Machine-learning estimates for possibly hypothetical materials (not calculations)

[ML-r2SCAN+U] Rb₂BaU₂O₇ (No. 143), evaluated at temperature T = 300 K: isotope-pure lattice thermal conductivity (LTC) = 2.6 W/(m·K)
[ML-r2SCAN] amorphous SiO₂/HfO₂ stack with a layer of titanium oxide at a cation areal density of 10.9×10¹⁴ cm⁻² (remark: a learned potential made the glass; this method failed a lab check; the HfO2 is largely crystalline): threshold-voltage change (ΔVTH) = -0.09 V
[ML-r2SCAN] Ga₉Ag₁₀Au₅ (No. 51), (1 0 1) face: surface energy σ = 0.8 J m⁻²
[ML-r2SCAN with hybrid band edges] amorphous Ti2Y2O7 on InGaAs2 (remark: a learned potential made the glass; this method failed a lab check): conduction band offset (CBO, Ti₂Y₂O₇ relative to InGaAs₂) = 2.1 eV
[ML-r2SCAN+rVV10] ZrRu₃B (No. 221), (1 1 0) face: surface energy σ = 3.1 J m⁻²
[ML-r2SCAN] Mn₄Nb₂Pt₆In₄TaSb (No. 5), neutral missing In atom (VIn), In-rich chemical potentials: formation enthalpy = 2.8 eV
[ML-HSE06 + SOC] Hg0.125Mg0.875Te/CdS0.125Se0.125Te0.75 on CdTe(001) (remark: this method failed a lab check): conduction band step from Hg₀.₁₂₅Mg₀.₈₇₅Te to CdS₀.₁₂₅Se₀.₁₂₅Te₀.₇₅ = -0.9 eV
[ML-r2SCAN] Pt5CuP (P4/mmm), (113) surface: work function = 5.4 eV